{"formula": "PS3", "sg": "C2, No. 5", "xc": "ML-HSE06+D3", "formation energy [eV atom⁻¹]": -0.13}
{"formula": "P63/mmc Ti(0001) on Fm-3m KI(110)", "xc": "ML-r2SCAN+rVV10", "remark": "this method failed a lab check", "W_sep [J/m2]": 0.70}
{"formula": "β-Al0.25Ga1.75O3/β-Ga2O3 on β-AlIn0.25Ga0.75O3(−201)", "xc": "an ML model of a dielectric-dependent hybrid+SOC", "remark": "this method failed a lab check", "valence band discontinuity ΔEv (positive if higher in the first layer) [eV]": -0.03}
{"formula": "Al2SiO5", "sg": "Pnma, No. 62", "case": "In(Al) center", "xc": "ML-r2SCAN with HSE06 band edges", "remark": "further charges may be stable", "(0/+1) donor level above the valence band [eV]": 0.99}
{"formula": "HfVRh", "sg": "Imma, No. 74", "case": "neutral Va(V) center, under vanadium-rich conditions", "xc": "ML-r²SCAN", "formation energy E_f [eV]": 2.36}
{"formula": "cubic SrTiO3 (100)/hexagonal ZnS (10-10) junction", "xc": "ML-r2SCAN+rVV10", "remark": "this method failed a lab check", "W_sep [J/m2]": 0.82}
{"formula": "Re3Be–Al2O3 interface", "xc": "ML-r²SCAN", "remark": "a learned potential made the glass", "work per unit area to separate the interface without relaxation [J/m2]": 2.41}
{"formula": "Hf7MoO16", "sg": "P1, No. 1", "xc": "ML-HSE", "estimated bandgap energy [eV]": 2.89}
{"formula": "Y2V3Al", "sg": "R-3m, No. 166", "case": "(0001)-oriented surface", "xc": "ML-r²SCAN", "electron work function [eV]": 2.92}
{"formula": "cubic LiCl (100)/cubic RbBr (100) stack", "xc": "ML-r2SCAN+rVV10 with HSE06 band edges", "valence band discontinuity ΔEv (positive if higher in the film) [eV]": -0.91}
{"formula": "a-Si0.54Al0.35Zr0.11O1.825", "xc": "ML-r2SCAN+rVV10", "remark": "a learned potential made the glass", "mass density (ρ) [g cm⁻³]": 2.80}
{"formula": "nickel ferrite", "sg": "R-3c, No. 167", "xc": "ML-r2SCAN+U", "remark": "without LO-TO splitting", "highest phonon wavenumber at q = 0 (without LO–TO splitting) [cm-1]": 661}
{"formula": "a-As32S11Te57", "xc": "ML-r2SCAN with HSE06's shift", "remark": "a learned potential made the glass; this method failed a lab check", "estimated Tauc gap [eV]": 0.72}
{"formula": "CeZr2O6", "sg": "P-1, No. 2", "case": "(001)-oriented surface", "xc": "ML-r²SCAN", "r²SCAN adsorption energy of H [eV]": -0.69}
{"formula": "ZnSiNP", "sg": "I2_12_12_1, No. 24", "case": "(102)-oriented surface", "xc": "an ML model of the study of adsorption in HSE06 (starting from r2SCAN+rVV10's structures)", "DFT-HSE06 adsorption energy of atomic hydrogen [eV]": -0.91}
{"formula": "Sc2In3Cl5F10", "sg": "P4_2/mnm, No. 136", "xc": "ML-r²SCAN", "static dielectric constant": 7.4}